Estimated by a model fitted to DFT

Tl (0001)/SrAs (10-10) by ML-predicted r2SCAN+rVV10 (remark: this method failed a lab check: work of separation) -> interfacial work of separation 0.92 J/m^2
MnPd (110)/GaAs (111)A by ML-predicted r2SCAN+rVV10 (remark: this method failed a lab check: work of separation) -> interfacial work of separation 1.9 J/m^2